Compound; Symmetry; Method; Static dielectric constant
tetragonal AcVO4; I41/amd; ML-r²SCAN; 11.0
monoclinic Rb3NpO4(OH)2·3H2O; C2/c; ML-r²SCAN; 7.2
tetragonal MgZrN2; I-42d; ML-r²SCAN; 11.3
rhombohedral HfZrSn4Pt3O15; R3; ML-HSE; 14.6
SrMoON2; P1; ML-r²SCAN and HSE06; 31.4
triclinic Li3La3SiSnO10; P-1; ML-r²SCANh; 17.5
trigonal Pr2O3; P-3m1; ML-r²SCAN; 21.1
Ba2YSb3Te8; C2/m; ML-r²SCAN+rVV10; 53.5
tetragonal MgBe3Al8Te4Se4S8; P-421m; ML-r²SCAN and r²SCAN+rVV10; 7.6
cubic Pd2MgMn3O8; P4332; ML-PBEsol+U; 15.5
monoclinic Sr2SnSiAs4; C2/c; ML-r²SCAN and r²SCAN+rVV10; 18.5
Ba2CaScCr2Cu3F21; P-1; ML-r²SCAN+U and HSE06; 8.5